A machine-learned model estimated all of the following values to approximate the stated functional; they are not calculations or measurements. Some random noise has been added.

The entry for the Ti2Cu3 (relaxed from COD 1525232)/Si(110) interface with one Li atom in an interstitial position (remark: an idealized interface) records the estimated r2SCAN segregation energy (final minus initial energy as the dopant leaves the semiconductor interior for the best interface site) as -0.6 eV.
Modelling the RhGa/Si(001) interface with Ta at an interstitial site (remark: an idealized interface) with estimated r2SCAN, one finds that the minimum segregation energy (interface minus semiconductor interior, at the most favourable site) is -1.68 eV.
Using estimated r2SCAN, we find that the bulk-to-interface segregation energy for the S-on-Si substitution at the plane of contact between amorphous Ta0.8Zr0.2O2.4 and SiGe3(001) (remark: an idealized interface; a learned potential made the glass) is -1.42 eV.
As for the Zr interstitial where VSn2 (relaxed from COD 1528218) meets Ge(111) (remark: an idealized interface), the interfacial dopant segregation energy with estimated r2SCAN comes out at -2.3 eV.
In the case of the vanadium interstitial at the interface between Hf3Si2 and Si(001) (remark: an idealized interface), the segregation energy (minimum dopant energy over interface sites minus its energy within the semiconductor) from estimated r2SCAN is -2.7 eV.
The value we adopt for the estimated r2SCAN segregation energy per atom (most stable interface position minus a position inside the semiconductor) of Bi occupying one Si site at the plane of contact between Ni3Sn4 and Si(001) (remark: an idealized interface) is -0.9 eV.
Estimated r2SCAN segregation energy per atom (most stable interface position minus a position inside the semiconductor) for Ge on the Si sublattice at the interface that Si(110) forms with ErSi (remark: an idealized interface): about -0.29 eV.
The short answer is that the estimated r2SCAN dopant segregation energy for a single B atom replacing Si at the plane of contact between Re and SiGe(110) (remark: an idealized interface) is -1.1 eV.
Property: segregation energy (final minus initial energy as the dopant leaves the semiconductor interior for the best interface site); system: the Pt_i defect sitting between the Gd3Si5 film and the Ge(111) surface (remark: an idealized interface); estimated r2SCAN value: about -4.6 eV.
If estimated r2SCAN is used for one Na atom in an interstitial position at the Si(001) face beneath a layer of Yb (fcc) (remark: an idealized interface), the resulting energy of segregation (dopant at the optimal interface site minus dopant in the semiconductor) is -1.5 eV.
The interfacial segregation energy (energy at the preferred interface site, taking the semiconductor interior as zero) for an interface between YPb2 and Si(001) containing the N_i defect (remark: an idealized interface), according to estimated r2SCAN, is -2.7 eV.
System: the Co interstitial where NbB (relaxed from COD 1511254) meets Si(001) (remark: an idealized interface); functional: estimated r2SCAN; segregation energy (best interface site versus semiconductor bulk, negative values favour pile-up): -2.7 eV.
